# Values estimated by a neural network for materials that may not exist (not simulated directly)

disilicon dinitride oxide (110) covered by CaZnF4(112); ML-r²SCAN+rVV10 with HSE06 band edges; E_c(film) - E_c(substrate): -1.7 eV